Surrogate-model predictions (not calculations).

With ML-r²SCAN+U and HSE06, we obtain for Si2RhO6 in C2/c, #15 an electronic permittivity of 3.9.
Calculations on Li2GeSe3 in C2/m with ML-r²SCAN yield an electronic permittivity by r2SCAN of 8.0.
With ML-r²SCAN and r²SCAN+rVV10, we obtain for Cs2Te in P4_2/mnm, #136 an electronic permittivity of 3.6.
Calculations on InY2Rb3O6 in C2/m, #12 with ML-PBE0 yield an electronic permittivity of 3.4.
Calculations on SnCrAsO6 in P4_2nm, #102 with ML-HSE06 yield an electronic permittivity of 4.3.
Calculations on KMgO3 in Pbcm with ML-r²SCAN yield an electronic permittivity by r2SCAN of 2.5.
Calculations on MgGa10O16 in I-4m2 with ML-r²SCAN yield an electronic permittivity by r2SCAN of 3.7.
With ML-HSE06, we obtain for V2Li7H2ClO9 in C2/m, #12 an electronic permittivity of 2.7.
With ML-r²SCAN, we obtain for ScGa3N4 in Pmn21 an electronic permittivity of 5.8.
Calculations on Cu2VBr4 in I4_1/a, #88 with ML-r²SCAN and HSE06 yield an electronic permittivity of 4.0.
With ML-r²SCAN, we obtain for BiBeCs4As in P2_1/m, #11 an electronic permittivity by r2SCAN of 5.5.
With ML-HSE06, on the structure from r²SCAN, we obtain for Pa2MgO6 in P3_2, #145 an electronic permittivity in HSE06 of 4.5.
With ML-r²SCAN, we obtain for BaCa2WN4 in Pmn21 an electronic permittivity by r2SCAN of 4.9.
With ML-r²SCAN0, we obtain for Al2Mg2O5 in P2/m, #10 an electronic permittivity of 2.7.
Calculations on Rb7GaBF4Br7 in C2/m, #12 with ML-r²SCAN yield an electronic permittivity by r2SCAN of 2.5.
With ML-r²SCAN and r²SCAN+rVV10, we obtain for Zn2Mg2Te3Se in C2, #5 an electronic permittivity of 6.0.
With ML-r²SCAN, we obtain for InAlTeO6 in P-31c an electronic permittivity by r2SCAN of 3.7.
Calculations on C4H2Cl2O3 in P-1, #2 with ML-r²SCAN yield an electronic permittivity of 2.7.
Calculations on C14H8Cl2 in P-42m, #111 with ML-r²SCAN+rVV10 and HSE06 yield an electronic permittivity of 3.3.
With ML-HSE06, we obtain for FeTaO4 in I4_1/a, #88 an electronic permittivity of 5.5.
With ML-r²SCAN+U and HSE06, we obtain for Mn3F10 in P-1, #2 an electronic permittivity of 2.9.
With ML-r²SCAN, we obtain for Tl2GePbF8 in P2_1/m, #11 an electronic permittivity of 2.9.
With ML-r²SCAN, we obtain for CaBe3Cd2S6 in P-1 an electronic permittivity by r2SCAN of 5.2.
Calculations on AlBa6N5 in P6_3/mcm, #193 with ML-HSE06 yield an electronic permittivity of 5.8.
With ML-r²SCAN, we obtain for laurionite-type SrOHI an electronic permittivity by r2SCAN of 3.3.
With ML-r²SCAN, we obtain for PaBrCl3 in P-3, #147 an electronic permittivity by r2SCAN of 3.7.
With ML-r²SCAN, we obtain for BiCd4Zn2ICl8 in C2/c, #15 an electronic permittivity by r2SCAN of 4.1.
With ML-r²SCAN, we obtain for Y4O4Se3 in Amm2 an electronic permittivity by r2SCAN of 7.9.
With ML-HSE06, we obtain for NH4NbO(PO4)·H2O in P2_1, #4 an electronic permittivity of 2.8.
Calculations on MnSnF4 in P1 with ML-HSE06 yield an electronic permittivity of 2.9.
With ML-r²SCAN0, we obtain for Ga2BaLiNaO2N2 in P2/m, #10 an electronic permittivity of 4.0.
With ML-r²SCAN, we obtain for ZrBi2CaS6 in C2/m, #12 an electronic permittivity by r2SCAN of 8.